Surrogate-model predictions

o-HfO2 (space group Pca21), W replacing a Hf atom beside Mg at a Hf site | estimated HSE06 (remark: shallow levels aren't counted) | transition level above valence band (-3/-5): 5.45 eV
HfZrO4 (space group Pc), P-on-Zr substitution as a nearest neighbour of substitutional Sc on the Hf site, an ordered alloy | ML-estimated HSE06 (remark: shallow levels aren't counted) | -2/-4 ionization level above the VBM: 5.08 eV